Estimated by a model fitted to DFT

A nearest-neighbor Ca_Zr–Hf_Zr pair in monoclinic ZrO₂ (P2₁/c) was studied in ML-HSE06 (remark: shallow levels aren't counted), where its transition level above valence band (0/-2) equals 1.26 eV. A nearest-neighbor Mg_Si–Cuᵢ pair in alpha-quartz SiO₂ was studied in ML-estimated HSE06, where its binding energy (positive if they attract) (Mg_Si(0) + Cu_i(+1) → Mg_Si–Cu_i(+1)) equals 2.98 eV. A nearest-neighbor Bi_Si–Sc_Si pair in 4H-SiC was studied in ML-estimated HSE06, where its binding energy (positive if they attract) (Bi_Si(+1) + Sc_Si(-1) → Bi_Si–Sc_Si(0)) equals 0.43 eV. Interstitial Ta (Taᵢ) diffusion in rutile SnO₂ (P4₂/mnm) (singly positive) was studied in surrogate r2SCAN, where its migration barrier equals 1.48 eV. Within estimated r2SCAN, Sb migration by the interstitial mechanism in BAs (F-43m) (zinc-blende, charge 0) is found to have a migration barrier of 1.57 eV. S substituting for O neighboring an interstitial vanadium atom in bixbyite In₂O₃ (Ia-3) was studied in ML-estimated HSE06, where its binding energy (positive if they attract) (S_O(0) + vanadium_i(+2) → S_O–vanadium_i(+2)) equals 0.05 eV. Within ML-estimated HSE06, a nearest-neighbor Te_O–Liᵢ pair in InGaZnO₄ (P2/m) (ordered alloy) (remark: shallow levels aren't counted) is found to have a transition level above valence band (+5/+3) of 0.12 eV. Within surrogate HSE06, a nearest-neighbor Ge_Cd–Ta_Cd pair in CdTe is found to have a binding energy (positive if they attract) (Ge_Cd(0) + Ta_Cd(+1) → Ge_Cd–Ta_Cd(+1)) of 0.18 eV.